Read every value below as a machine-learned estimate of what the stated method would give, not as a calculation or measurement. Some random noise has been added.

The estimated r2SCAN+rVV10 functional places the relaxed separation work for an overlayer of Au(111) on Nb-ended NbB2(0001) (aluminium diboride structure) with a sheet density of 6.0e14 F atoms per cm² at the buried interface (remark: this method has passed no lab check, and failed one on pairs that react) at 1.6 J/m2.
Density functional theory with estimated HSE06 puts the binding energy (neutral pair relative to its separate neutral parts, positive if bound) for the nearest-neighbour configuration of the Mo_i defect and an interstitial Co atom in InGaAs2 (P-4m2) at about 1.46 eV.
This section concerns La(001) in contact with Hf-ended orthorhombic perovskite-type SrHfO3(101) across an interface containing 7.5 F atoms per square nanometre (remark: this method failed a lab check: a work of adhesion's change between two substrates), whose work of separation in estimated r2SCAN+rVV10 is 1.59 J/m².
[estimated r2SCAN] The energy of segregation (dopant at the optimal interface site minus dopant in the semiconductor) for an interface between ScGe (CrB type) and Si(001) containing interstitial F (remark: an idealized interface) is -2.4 eV.
Turning to the interface between Mg(0001) and Hf-ended orthorhombic perovskite-type SrHfO3(101) containing S at an areal density of 9.8 nm^-2 (remark: this method failed a lab check: a work of adhesion's change between two substrates), the estimated r2SCAN+rVV10 work of separation (relaxed separated slabs minus the joined interface, per unit area, with the impurity on its preferred side) amounts to about 1.9 J/m².
Applied to the Y(0001)-on-Ta-ended CuAl2-type Ta2B(001) interface carrying S at a dose of 3.7e14 cm^-2 (remark: this method has passed no lab check, and failed one on pairs that react), estimated r2SCAN+rVV10 gives the film-substrate work of separation (including relaxation, with the impurity remaining on the surface where it is more stable) as about 2.6 J/m2.
Based on estimated HSE06, the complex binding energy (sum of the two neutral formation energies minus that of the neutral pair) for interstitial Ta and the Zn_i defect on neighbouring sites in Sc2O3 is estimated at 0.6 eV.
Density functional theory with estimated r2SCAN puts the segregation energy (negative when the best interface site is more stable than a site inside the semiconductor) for In on a host lattice site at the interface that Si(110) forms with Ru (remark: an idealized interface) at about -1.5 eV.
The value we adopt for the estimated HSE06 binding energy of Cl at a site normally held by S adjacent to Ru at an interstitial site in WS2 (P63/mmc) (remark: all defects neutral) is about 0.1 eV.
The estimated r2SCAN result for the relaxed adhesion energy (work per area to split the interface, minimized over which surface keeps the impurity) of the Cu(111)/Al2O3(0001) (corundum structure) interface after the addition of N at a dose of 3.8e14 cm^-2 (remark: not checked against measurements) is 0.7 J/m².
With the estimated HSE06 functional, the defect-pair binding energy for a single C interstitial in the first coordination shell of B at a site normally held by Ge in Ge (remark: all defects neutral) works out to 2.0 eV.
